Predictions of a model fitted to DFT (not calculations):

Formula & Symmetry & Case & Method & Activation barrier for hopping [eV] \\
\hline
MnCu₃ intermetallic & Pm3̄m & migration of the Cu interstitial, path: the easiest & ML-r2SCAN on a learned potential's paths & 0.12 \\
Mg₂Ta₂TeO₁₀ & Pbca & Mg vacancy migration, ion charge: 2, path: the easiest & ML-HSE06 on a learned potential's paths & 1.86 \\
MgC2 & P43212 & Mg migration by the vacancy mechanism, charge: 2, path: the easiest & ML-HSE06 on a learned potential's paths & 0.69 \\
CdSbAt & P2₁/m & Cd vacancy migration, path: the easiest & ML-HSE06 on a learned potential's paths & 0.75 \\
La5CoAs3 & P63/mcm & La migration by the interstitial mechanism, path: the easiest & ML-r2SCAN+rVV10 on a learned potential's paths & 0.59 \\
orthorhombic antiperovskite Ba₃SiO & - & migration of the Ba interstitial, ion charge: 2, path: the easiest & ML-r2SCAN+rVV10 on a learned potential's paths & 0.07 \\
BaAlO₃ (barium aluminum oxide) & R3̄ & Ba vacancy migration, ion charge: 2, path: the easiest & ML-r2SCAN on a learned potential's paths & 1.35 \\
BiSb2Se2 & C2/m & Bi migration by the interstitial mechanism, charge: 1, path: the easiest & ML-r2SCAN on a learned potential's paths & 0.45 \\
RaTiO₃ (radium titanium oxide) & Pm3̄m & migration of the Ra interstitial, ion charge: 2, path: the easiest & ML-r2SCAN on a learned potential's paths & 0.37 \\
NiTi₄Te₈ (nickel titanium telluride) & P3m1 & migration of the Te interstitial, path: the easiest & ML-r2SCAN on a learned potential's paths & 0.29 \\
K₂S₃ (potassium sulfide) & Cmc2₁ & migration of the K interstitial, ion charge: 1, path: the easiest & ML-r2SCAN+rVV10 on a learned potential's paths & 0.22 \\
LaY(BO3)2 & Pmn21 & Y migration by the vacancy mechanism, charge: 3, path: the easiest & ML-HSE06 on a learned potential's paths & 2.81 \\
Cu₆Tl₅ intermetallic & C2/c & migration of the Cu interstitial, path: the easiest & ML-r2SCAN on a learned potential's paths & 0.31 \\
Ga₃S (gallium sulfide) & C2/m & Ga vacancy migration, path: the easiest & ML-r2SCAN on a learned potential's paths & 0.35 \\
CdO & Fm-3m & Cd migration by the vacancy mechanism, charge: 2, path: the easiest & ML-HSE06 on a learned potential's paths & 1.07 \\
Li₂TiNi₆P₄ (lithium titanium nickel phosphide) & Immm & migration of the Ti interstitial, path: the easiest & ML-r2SCAN on a learned potential's paths & 1.13 \\
Ti7Nb7Se2N16 & Pmm2 & N migration by the vacancy mechanism, path: the easiest & ML-r2SCAN on a learned potential's paths & 2.34 \\
Ag₃NO₄ & P4̄3n & Ag vacancy migration, ion charge: 1, path: the easiest & ML-r2SCAN on a learned potential's paths & 0.12 \\
ordered BaZn₀.₅Cd₀.₅O₂ & P2₁ & Ba vacancy migration, ion charge: 2, path: the easiest & ML-HSE06 on a learned potential's paths & 1.20 \\
SrLi3Ga2C6 & P-3m1 & C migration by the vacancy mechanism, path: the easiest & ML-r2SCAN on a learned potential's paths & 1.78 \\
TeSeO₄ & P2₁ & O vacancy migration, ion charge: -2, path: the easiest & ML-HSE06 on a learned potential's paths & 0.58 \\
Cd₂Cu₃O₅ (cadmium copper oxide) & Cmmm & O vacancy migration, ion charge: -2, path: the easiest & ML-r2SCAN on a learned potential's paths & 0.98 \\
GdY₃LuBi₉O₂₁ & Pnma & Lu vacancy migration, ion charge: 3, path: the easiest & ML-HSE06 on a learned potential's paths & 2.74 \\
Mg₂Ge (magnesium germanide) & Fm3̄m & Mg vacancy migration, ion charge: 2, path: the easiest & ML-r2SCAN on a learned potential's paths & 0.51 \\
Ra₃Sc₂O₆ (radium scandium oxide) & I4/mmm & O vacancy migration, ion charge: -2, path: the easiest & ML-r2SCAN on a learned potential's paths & 0.70 \\
ordered Mg₀.₂₅Zn₀.₇₅S & P4̄m2 & Zn vacancy migration, ion charge: 2, path: the easiest & ML-r2SCAN on a learned potential's paths & 1.12 \\
Li₃Y₃Te₂S₄ & Pma2 & Te vacancy migration, ion charge: -2, path: the easiest & ML-HSE06 on a learned potential's paths & 1.42 \\
LiY6Mg22 & R3m & Y migration by the vacancy mechanism, path: the easiest & ML-r2SCAN on a learned potential's paths & 1.07 \\
Ga₂C (gallium carbide) & Pbcn & Ga vacancy migration, path: the easiest & ML-r2SCAN on a learned potential's paths & 0.66 \\
GaBiP₂ (gallium bismuth phosphide) & I4̄2d & Bi vacancy migration, ion charge: 3, path: the easiest & ML-HSE06 on a learned potential's paths & 1.13 \\
Sc₂Ge₂O₇ & C2/m & Sc vacancy migration, ion charge: 3, path: the easiest & ML-r2SCAN on a learned potential's paths & 1.75 \\
TaRhTe₂ (tantalum rhodium telluride) & P2/c & migration of the Rh interstitial, path: the easiest & ML-r2SCAN on a learned potential's paths & 0.84 \\